Estimates for ideal, clean interfaces

Within estimated r²SCAN+rVV10, the Na2O(111)/CuPd(110) interface (remark: this method failed a lab check: a work of adhesion's change between two substrates) is found to have a work of separation of 0.7 J/m².
Within estimated r²SCAN+rVV10, cubic Au(100)/orthorhombic Rh2S3(001) (remark: this method failed a lab check: work of separation) is found to have a work of separation of 1.8 J/m².
Within estimated r²SCAN+rVV10, orthorhombic Ti6Ge5(010)/cubic LiBr(100) (remark: this method failed a lab check: work of separation) is found to have a work of separation of 0.5 J/m².
Within estimated r²SCAN+rVV10, cubic Pt(111)/cubic TaIr3(110) is found to have a work of separation of 5 J/m².